Task: estimate the ML-r2SCAN meta-GGA result for Na2CaP2O7 (space group P-1).
Answer: vibrational free energy at 50 K 82.9 meV atom⁻¹